ML-r²SCAN gives Ga4GeNiSc2 (Amm2) a bulk modulus B0 of 106 GPa.